Estimates from a network trained on simulations for known or invented materials.

Compound; Symmetry; Functional; Debye temperature θD [K]
Fe3As; Pmmn; ML-r²SCAN; 353
Ba3Sr3Ta8Pt; P1; ML-r²SCAN; 150
ErRh3Sn2; #74; ML-r²SCAN; 321
ZrTa3Ni2; #42; ML-r²SCAN; 283
Mg7Ag20Sn4Pt; #55; ML-r²SCAN; 225
Ba2LaYSe5; P-1; ML-r2SCAN+rVV10; 226
Mg2FePt3Ge4; #115; ML-r²SCAN; 207
Ni2PbO4; #227; ML-r2SCAN+U; 338
La3TiIn2Pt14; #51; ML-r²SCAN; 253
RaTiMoO6; #163; ML-r²SCAN; 349
Ni4Pb3Sn; Pmmn; ML-r²SCAN; 247
BiAlSe; #12; ML-r2SCAN+rVV10; 146
Ca3Sr2Ag2; #12; ML-r²SCAN; 166
Tl2Ti(IO3)6; #2; ML-r²SCAN; 236
Ba7Zn4Ga2As8Au5; #164; ML-r²SCAN; 211
InGe5S10; #164; ML-r2SCAN+rVV10; 247